Fm-3m NaI(100) on P42/mnm SnO2(110), fit 2
functional: ML-r2SCAN+rVV10 with HSE06 band edges
Ev(NaI) - Ev(SnO2): 1.74 eV

Pm-3m CsBr(110) on P3121 GaPO4(0001)
functional: ML-r2SCAN+rVV10 with HSE06 band edges
Ev(CsBr) - Ev(GaPO4): 1.79 eV